Task: estimate the ML-r²SCAN+rVV10 with HSE06 band edges result for RuAl(110) on ZnF2(110) (rutile structure).
Answer: electron barrier 1.5 eV

Task: estimate the ML-hybrid DFT (HSE06) result for the (0001) surface of Cu3Ta7O19 [P63/m] (from the bulk band edges).
Answer: ionization potential 7.7 eV

Task: estimate the ML model of the study of a defect (r²SCAN, against HSE06's band edges) result for a Co interstitial defect (Coᵢ) in TaON [#14] (remark: further charges may be stable).
Answer: defect's formation energy in mid-gap, under the growth that favours it 1.9 eV

Q: What does ML-hybrid DFT (HSE06) give for Ca2(AsO4)Cl [Pbcm]?
A: The electronic permittivity is 2.9.